Estimates from a network trained on simulations (not first-principles results).

[ML-r²SCAN] La2Zr3Sn4 (P21/c, #14): root mean square (RMS) electron velocity on the Fermi surface = 2.09 ×10⁵ m/s
[ML-r²SCAN] SbAgPd10 (Pmmm, #47): root mean square (RMS) electron velocity on the Fermi surface = 3.02 ×10⁵ m/s
[ML-r²SCAN] HfNiAu (Pnma): root mean square (RMS) electron velocity on the Fermi surface = 4.90 ×10⁵ m/s
[ML-r²SCAN] CsCo6As2 (P4/mmm, #123): root mean square (RMS) electron velocity on the Fermi surface = 3.42 ×10⁵ m/s
[ML-r²SCAN] Cu2NiAl (P4/ncc): root mean square (RMS) electron velocity on the Fermi surface = 6.70 ×10⁵ m/s
[ML-r²SCAN] Ti6Cr5Ni6Rh6O2 (P-62m, #189): root mean square (RMS) electron velocity on the Fermi surface = 1.67 ×10⁵ m/s
[ML-r²SCAN] La6NiRhIr2 (R3): root mean square (RMS) electron velocity on the Fermi surface = 3.13 ×10⁵ m/s
[ML-r²SCAN] Pd7GaSi2 (I4/mmm, #139): root mean square (RMS) electron velocity on the Fermi surface = 6.71 ×10⁵ m/s
[ML-r²SCAN] YPdPtIn (P-3m1, #164): root mean square (RMS) electron velocity on the Fermi surface = 5.56 ×10⁵ m/s
[ML-r²SCAN] Y2ScCrCu6Ag6 (C2/m): root mean square (RMS) electron velocity on the Fermi surface = 4.12 ×10⁵ m/s
[ML-r²SCAN] V2Rh5S6 (P6/mmm): root mean square (RMS) electron velocity on the Fermi surface = 2.47 ×10⁵ m/s
[ML-r²SCAN] BaMg9Mn3SnRh6 (P4/mmm, #123): root mean square (RMS) electron velocity on the Fermi surface = 4.30 ×10⁵ m/s